Estimated by a model fitted to DFT

Q: What does ML-r2SCAN+rVV10 give for Fm-3m Co2MnGe(110) on P6/mmm YSi2(10-10)?
A: The work of separation is 3.1 J/m².

Task: estimate the ML-r2SCAN+rVV10 result for P-6m2 WC(10-10) on P21/c ZrO2(110) (remark: this method failed a lab check: work of separation).
Answer: work of separation 1.3 J/m²